# Predictions of a model fitted to DFT for possibly hypothetical materials (not simulated directly)

1. Ti3TcB4 [Pmm2, #25]: ML-r²SCAN formation energy from the elements -0.94 eV per atom